Estimates, from a fitted model

For each compound: ML-estimated highest phonon frequency [wavenumbers]; ML-estimated Debye temperature θ_D [kelvin]; ML-estimated enthalpy of formation ΔH_f [eV/atom]; ML-estimated bulk modulus [GPa]
NiMoH5ClO6: 2899, 340, -1.3, 36.2
PrNiSbS: 278, 270, -1.2, 86
Zn6P5: 372, 360, -0.32, 76
RbGe3SbO9: 963, 390, -1.9, 74
Ba2NiSeO6: 787, 350, -2.1, 92
SrAlCu2 (Fm-3m, No. 225): 306, 260, -0.21, 54
K2Si2PtBr12: 445, 120, -1.1, 11.3
Rb2Fe2Ti3O10: 863, 420, -2.6, 90
Ag5NCl2: 490, 150, -0.05, 55
Y2S5O13: 1185, 270, -2.0, 21.2
Rb3Mn2I0.35Cl6.65: 270, 200, -1.9, 21.8
TmSnPt: 197, 250, -1.1, 124
BaReF9: 807, 210, -2.7, 24.7
SmS6N9: 1692, 230, 0.22, 18.5
Li2C7: 1936, 590, 0.05, 71
Cd0.1Hg0.9Te: 151, 140, -0.20, 43.6
Ti3Zn3O: 488, 430, -1.0, 149
Ba2ZnCrO6: 800, 350, -2.5, 107
NbTlSi3O9: 1183, 420, -2.8, 61
Tl2MnF6: 583, 160, -2.3, 25.8
MgZn2Sb2: 213, 230, -0.27, 48.4
CeAlSn: 315, 310, -0.66, 70
PdCuO2: 652, 340, -0.74, 156
VHO2: 1872, 590, -2.0, 131
Mg1.2Ca0.8Si: 295, 500, -0.44, 54
MnCN1.9P0.1: 1957, 420, -0.20, 86
ZrP12: 528, 380, -0.28, 41.6
YbCoN3: 919, 390, -0.54, 149
Si0.89Au0.11: 456, 420, 0.00, 106
NbN0.0522C0.8178 (Fm-3m, No. 225): 720, 660, -0.71, 276
MnCrMoO7: 991, 330, -1.9, 50
Ce4Mn1.94Ca0.06As5: 232, 250, -1.3, 71